Approximate values from a learned model for real and hypothetical materials (not calculations):

* amorphous Si16S84: ML-r²SCAN+D3 (remark: a learned potential made the glass) formation energy -0.26 eV/atom
* P₂Se in R3m, #160: ML-r²SCAN+rVV10 mean linear thermal expansion at 300 K 12.2 ppm/K
* MoHfO₅ in C2/c, #15, neutral V_O defect, O-rich limit: ML-r2SCAN meta-GGA defect formation energy 4.06 eV
* TiC(100)–SnS monolayer interface: ML-r²SCAN+rVV10 unrelaxed work of separation 0.70 J/m²
* Zn₄YBa in P6/mmm, #191: ML-r2SCAN meta-GGA bulk modulus 48.1 GPa
* PbI₂(0001) (P6₃mc) [4H polytype] on top of BAs(110) (F4̄3m), coincidence cell 2: ML-r²SCAN+rVV10 (remark: this method failed a lab check) work of separation 0.18 J/m²
* Be4Zn2Cd3Ge3Se12 in P21, (101) surface, from the bulk band edges: ML-r2SCAN meta-GGA ionization potential 5.51 eV
* a-SiO₂/a-HfO₂ interface with Sn–Yb oxide interlayer (cation ratio 50:50): ML-r2SCAN meta-GGA (remark: a learned potential made the glass; this method failed a lab check; the HfO2 is largely crystalline) threshold shift -0.111 V